Estimates, from a fitted model

For each compound: ML-estimated elastic constant c12 [GPa]; ML-estimated characteristic Debye temperature [K]; ML-estimated formation enthalpy [eV/atom]; ML-estimated mean atomic volume [Å³ per atom]
Zn3Al2Si3O12: 124 675 -2.88 9.52
Mn0.9Al0.1F4: 13.4 305 -2.46 12.67
Cs3TeF: 9.5 130 -1.87 39.3
Cr1.12Bi0.88O3: 76 415 -1.84 11.75
Ti1.52Fe0.48O3: 132 591 -2.90 10.74
Ti1.01Pd0.99: 134 272 -0.51 15.75
V0.98Cr0.02: 120 393 -0.04 13.78
Sr3Sb2 (P-3m1): 22.2 196 -1.13 37.2
Tl3Ta5O14: 88 333 -2.65 14.01
Pd2Bi2O7: 120 363 -0.86 12.56
ScCu4Au (F-43m): 104 297 -0.31 13.80
NaTl3F4: 20.4 156 -1.98 19.93
YSn: 34.2 281 -0.87 27.0
CeRh0.25Co0.75In5: 39.9 232 -0.38 22.9
CaCS3: 23.6 304 -0.98 20.8
Nb0.52W0.48: 169 318 -0.07 16.79
Zn3Ba4Si3TeO12: 65 335 -2.87 16.87
La10OTe14: 37.0 198 -1.94 32.4
Sc0.6Li0.4: 30.1 335 0.01 23.9
VHO2: 110 592 -2.04 8.69
Mn0.2Fe0.8: 111 439 0.01 12.05
TaAl2: 92 417 -0.27 16.05
YInB2Pd2 (I4/mmm): 102 327 -0.60 14.81
KCsCl2: 7.9 176 -2.28 34.9